Estimates for ideal, clean interfaces

Calculations on GaP(110) deposited on Cu$_{2}$SnS$_{3}$(010) with ML-predicted r2SCAN+rVV10 yield a work of interfacial separation of 1.7 J/m^2.
With ML-predicted r2SCAN+rVV10, we obtain for Re(0001) deposited on TiSi$_{2}$(010) [Fddd] a work of interfacial separation of 4.8 J/m^2.
With ML-predicted r2SCAN+rVV10, we obtain for TiAl(110) deposited on NbSi$_{2}$(0001) a work of interfacial separation of 3.6 J/m^2.
With ML-predicted r2SCAN+rVV10, we obtain for BaNbO$_{3}$(110) deposited on WSi$_{2}$(001) a work of interfacial separation of 1.8 J/m^2.
Calculations on Sn(110) deposited on LaOBr(001) with ML-predicted r2SCAN+rVV10 (remark: this method failed a lab check: work of separation) yield a work of interfacial separation of 0.3 J/m^2.
With ML-predicted r2SCAN+rVV10, we obtain for LaYO$_{3}$(100) deposited on XeF$_{4}$(10$\bar{2}$) a work of interfacial separation of 2 J/m^2.
Calculations on Ti$_{3}$Ge(101) deposited on SrTl(111) with ML-predicted r2SCAN+rVV10 yield a work of interfacial separation of 1.9 J/m^2.
Calculations on MoC(11$\bar{2}$0) deposited on hexagonal C(0001) with ML-predicted r2SCAN+rVV10 yield a work of interfacial separation of 0.7 J/m^2.